Learned estimates of DFT results

[ML-r2SCAN+rVV10] Ca(111)/GeO2(101) (rutile structure) (remark: this method failed a lab check): ideal work of separation = 3.6 J m⁻²
[ML-r2SCAN with HSE06's shift] Nb16Se58Te26 glass (remark: a learned potential made the glass; this method failed a lab check): estimated optical band gap (Tauc) = 1.1 eV